Machine-learning estimates, not calculations

[ML-predicted HSE06] A-type La2O3, Sn on La's site next to interstitial H: binding energy (attraction positive) for Sn_La(+1) + H_i(+1) → Sn_La–H_i(+2) = 0.37 eV
[ML-r2SCAN] WS2, +2 state of Be in interstitial configuration, bulk 2H: migration barrier = 0.59 eV
[estimated HSE06] alpha-Al2O3, complex of a La_Al substitution and Sn at an Al site: pair binding energy (La_Al(0) + Sn_Al(-1) → La_Al–Sn_Al(-1)) = 0.36 eV
[surrogate r2SCAN] fluorite CaF2, interstitial Se atom with charge +2: migration enthalpy = 1.52 eV
[ML-predicted HSE06] α-quartz SiO2, carbon atom occupying an oxygen site next to an I_O substitution (remark: shallow levels aren't counted): position of the +3/+2 level above the VBM = 1.07 eV
[surrogate r2SCAN] LiTaO3 in R3c, migration of interstitial indium, rhombohedral, charge +1: migration barrier = 1.2 eV
[ML-predicted HSE06] rutile GeO2, substitutional Al on the Ge site paired with one Te atom in place of a host O atom at nearest-neighbour distance: association energy for Al_Ge(-1) + Te_O(+1) → Al_Ge–Te_O(0) = 0.74 eV
[ML-predicted HSE06] monoclinic Ga2O3, Cu_Ga-Fe_Ga complex: binding energy (positive if they attract) (Cu_Ga(0) + Fe_Ga(0) → Cu_Ga–Fe_Ga(0)) = 0.22 eV
[estimated HSE06] 4H-SiC, F interstitial with the Sn_Si substitutional defect as its nearest neighbour: binding energy of the neutral pair = 0.19 eV
[ML-predicted HSE06] cubic diamond (C), S atom occupying a C site next to Sr substituting for C: association energy for S_C(+2) + Sr_C(0) → S_C–Sr_C(+2) = 2.83 eV
[ML-HSE06] SiGe, ordered as zinc blende (the real alloy is random), B on Si's site next to Zr on Ge's site: binding energy (Fermi level at the conduction band's bottom) = 0.26 eV
[ML-predicted r2SCAN] AlN in P63mc, interstitially diffusing Pd in the +1 charge state, wurtzite: migration barrier = 0.92 eV